Read every value below as a machine-learned estimate of what the stated method would give, not as a calculation or measurement. Some random noise has been added.

ML-predicted HSE predicts the E_bind (neutral pair from neutral constituents, > 0 is attractive) for Pt on Si's site next to interstitial Ta in zinc-blende SiGe (F-43m, an ordered alloy) to be 1.8 eV.
In ML-predicted HSE, the E$_{b}$ (neutral defects, energy released on pairing) associated with the sulfur–gallium complex ($\mathrm{S_{O}}$–$\mathrm{Ga_{Si}}$) in quartz (SiO$_{2}$) (#154) is 1.3 eV.
With ML-predicted r2SCAN+rVV10, the work of separation (relaxed, with the impurity staying on whichever surface gives the lower energy) for a layer of Cd(0001) on a substrate of LaOBr(001) with 2.3 Cl atoms per square nanometre sandwiched between them (remark: this method failed a lab check: a work of adhesion's change between two substrates) is about 0.2 J m-2.
Q: What is the ML-predicted r²SCAN interface segregation energy (referenced to the dopant inside the semiconductor, negative if the best interface site attracts it) for the Cr_i defect at the Si(110) face beneath a layer of Lu (hcp) (remark: an idealized interface)? A: about -1.35 eV.
If you need the work of adhesion (energy per area to part the interface into relaxed surfaces, leaving the impurity where the energy is lower) for a layer of TiN(001) on a substrate of YF<sub>3</sub>(010) with O at a coverage of 0.62 ML sandwiched between them (remark: this method failed a lab check: a work of adhesion's change between two substrates), ML-predicted r2SCAN+rVV10 gives 0.44 J m-2.
Evaluating the binding energy of the complex (positive if bound) for neutral pair from neutral constituents for a vacancy of Ge next to Nb on Ge's site in zinc-blende SiGe (F-43m, an ordered alloy) with ML-predicted HSE gives 2.75 eV.
The binding energy (positive if they attract) (between neutral defects) that ML-predicted HSE assigns to a Na–Pd defect pair (Na_i–Pd_i) in C-type Sc2O3 is 1.46 eV.
Entry for Pt(111) on YOF(0001) with 10.4 F atoms per square nanometre where the two meet (remark: not checked against measurements): ML-predicted r²SCAN work of separation = 0.7 J m-2.
Within ML-predicted r²SCAN, the work of separation after relaxation for Pd(111) on MoO<sub>2</sub>(-101) with Cr at 3.7 atoms per nm² where the two meet (remark: not checked against measurements) comes to about 1.4 J m-2.
At the ML-predicted r²SCAN level, the interfacial dopant segregation energy for the Te_Si substitutional defect at the plane of contact between LaGe and Si(110) (remark: an idealized interface) is about -2.6 eV.
Within the ML-predicted HSE approximation, the pairing energy (> 0 is attractive) for neutral defects for the (W(i) + H(O)) complex in rutile germanium dioxide takes the value 3.2 eV.
The interface segregation energy (referenced to the dopant inside the semiconductor, negative if the best interface site attracts it) obtained with ML-predicted r²SCAN for substitutional In at an interface site in the Dy<sub>2</sub>O<sub>3</sub>/SiGe(001) stack (remark: an idealized interface; a learned potential made the glass) is 0.24 eV.
For reference, the ML-predicted HSE defect-defect binding energy for the first-neighbour pair formed by an extra Li atom on the monolayer and one N atom in place of a host Mo atom in ML MoTe<sub>2</sub> (remark: all defects neutral) is about 2.6 eV.
ML-predicted HSE predicts the binding energy of the complex for neutral pair from neutral constituents (energy released on pairing) for $\mathrm{Cd_{Ge}}$-$\mathrm{Y_{Ge}}$ in α-germanium to be 1.3 eV.
In this work, the solute segregation energy (energy with the dopant at its preferred interface site less that with it in the semiconductor) for one Hf atom in an interstitial position at the interface that SiGe(001) forms with Ti<sub>0.6</sub>Zn<sub>0.4</sub>O<sub>1.6</sub> (remark: an idealized interface; a learned potential made the glass) at the ML-predicted r²SCAN level is about -5.2 eV.
